Predictions of a model fitted to DFT for possibly hypothetical materials (not first-principles results)

Compound  Symmetry  Method  Optical dielectric constant (imaginary part, 633 nm)
Au-Zn-In compound Au5ZnIn  Cmcm  ML-r2SCAN  16
neodymium silver oxide (Nd2AgO4)  Fm-3m  ML-r2SCAN  0
Y-Bi-Au compound YBi2Au  Cmcm  ML-r2SCAN  27
SiAuZn2  Cmcm  ML-r2SCAN  24
KAu4Ga4  P42/nmc  ML-r²SCAN+rVV10  21
Mo-Ru compound MoRu3  P63/mmc  ML-r2SCAN  44
Y-Co-Ni compound Y12Co6Ni  Im-3  ML-r2SCAN  22
Hf4TaTi4NbAs2  C2/m  ML-r2SCAN  22
thorium  I4/mmm  ML-r2SCAN  29
Sc-Y-Zn-Sn compound ScYZnSn  Pmmm  ML-r2SCAN  18
tantalum cobalt antimonide (Ta2CoSb)  P21/m  ML-r2SCAN  21
Sr-Y-Ag compound SrY5Ag6  Cmmm  ML-r2SCAN  6
Fe-Pd-Au compound FePd3Au4  P21/m  ML-r2SCAN  20
Mo-Ag-Ni compound MoAg2Ni9  P4/mmm  ML-r2SCAN  28
Ga-Al compound Ga5Al  Immm  ML-r2SCAN  24
lanthanum palladium tin antimonide (La2Pd4Sn3Sb)  P-4m2  ML-r2SCAN  13